Machine-learning estimates, not calculations

compound  system  method  remark  result
anatase TiO2  +2 state of substitutional Ni on the Ti sublattice diffusing with a Ti vacancy  ML-predicted r2SCAN  -  activation energy for migration 2.48 eV
cubic In2O3  Cl_O-N_O complex  ML-predicted HSE06  shallow levels aren't counted  +5/+4 level, VBM-referenced 0.72 eV